Values estimated by a neural network for possibly hypothetical materials

At the ML-r2SCAN+rVV10 level, the (10$\bar{2}$) surface plane of triclinic C$_{10}$H$_{14}$N$_2$O$_3$ (P$\bar{1}$, no. 2) shows a surface energy γ of 0.15 J m⁻².